# Properties predicted by machine learning for real and hypothetical materials (not first-principles results)

C10H10O2S2 (C2/c, No. 15), O vacancy (VO) by ML-hybrid DFT (HSE06) (remark: further charges may be stable) → donor level (+/0) above E_v 0.38 eV
BaAgW2O8 (P-1), interstitial Ba by ML-hybrid DFT (HSE06) (remark: further charges may be stable) → donor level (+/0) above E_v 1.52 eV
Zn7P10 (Fdd2, No. 43), Se on the P site (SeP) by ML-hybrid DFT (HSE06) (remark: further charges may be stable) → donor level (+/0) above E_v 2.09 eV
La2CaO4 (C2/c, No. 15), N on the O site (NO) by ML-hybrid DFT (HSE06) (remark: further charges may be stable) → donor level (+/0) above E_v 1.60 eV
HfO2 (Pca21), Fe on Hf's site by ML-r2SCAN with HSE06 band edges (remark: further charges may be stable) → donor level (+/0) above E_v 1.04 eV
BaSi4O9 (P-6c2), Nb on Si's site by ML-hybrid DFT (HSE06) (remark: further charges may be stable) → donor level (+/0) above E_v 3.77 eV
AgAl5S8 (F-43m), Al vacancy by ML-DD-RSH-CAM (remark: further charges may be stable) → donor level (+/0) above E_v 0.51 eV
TiNi2O4 (Pnma, No. 62), Ti interstitial (Ti_{i}) by ML-r2SCAN with HSE06 band edges (remark: further charges may be stable) → donor level (+/0) above E_v 3.68 eV
Ca2Ge7O16 (R-3, No. 148), O vacancy (VO) by ML-r2SCAN with HSE06 band edges (remark: further charges may be stable) → donor level (+/0) above E_v 3.26 eV
luzonite-type In0.25Ga0.75N, Si on the Ga site (SiGa) by ML-r2SCAN with HSE06 band edges (remark: further charges may be stable) → donor level (+/0) above E_v 2.10 eV
Pt2CuS4 (P2/m, No. 10), F on the S site (FS) by ML-r2SCAN with HSE06 band edges (remark: further charges may be stable) → donor level (+/0) above E_v 0.80 eV
C3H5CuN4S (P2_1/c, No. 14), N interstitial (N_{i}) by ML-r2SCAN with HSE06 band edges (remark: further charges may be stable) → donor level (+/0) above E_v 0.57 eV